Machine-learning estimates, not calculations

## Tl(0001) on N-ended Ta2N(11−21) (ε-Fe2N structure)
ML-predicted r2SCAN+rVV10 results
remark: this method has passed no lab check, and failed one on pairs that react
work of separation: 0.9 J/m²

## CsCl-type TmTl(111) on a bcc molybdenum(110) substrate
ML-predicted r2SCAN+rVV10 results
work of separation: 2.96 J/m²

## CrB-type nickel monoboride (111) on a rhombohedral antimony triiodide (10-11) substrate
ML-predicted r2SCAN+rVV10 results
remark: this method failed a lab check: work of separation
work of separation: 0.58 J/m²

## Pbcn W2C(111) on Fm-3m Yb(100)
ML-predicted r2SCAN+rVV10 results
work of separation: 2.71 J/m²

## zinc(0001)–tantalum monoboride (101) (CrB type) interface
ML-predicted r2SCAN+rVV10 results
remark: this method has passed no lab check, and failed one on pairs that react
work of separation: 2.67 J/m²

## orthorhombic dicobalt silicide (101) on a cubic MgAg(110) substrate
ML-predicted r2SCAN+rVV10 results
work of separation: 2.8 J/m²

## tetragonal CoPt(101) on a fcc gold(111) substrate
ML-predicted r2SCAN+rVV10 results
work of separation: 2.71 J/m²

## cubic ytterbium(111) on a tetragonal bismuth oxyselenide (112) substrate
ML-predicted r2SCAN+rVV10 results
remark: this method failed a lab check: work of separation
work of separation: 1.92 J/m²